ML-r2SCAN+rVV10 gives Ba3I2F (space group Cmcm) an absorptive part of the interband relative permittivity at 1.5 eV of 4.89. ML-r2SCAN+rVV10 gives Ca2BiAs2 (space group P4/mbm) an absorptive part of the interband relative permittivity at 1.5 eV of 17.6. ML-r²SCAN gives Sc<sub>2</sub>SbSi (space group P2<sub>1</sub>/m) an absorptive part of the interband relative permittivity at 1.5 eV of 16.1. ML-r²SCAN predicts that HfAgZn<sub>14</sub> (space group Amm2) has an absorptive part of the interband relative permittivity at 1.5 eV of 48.0.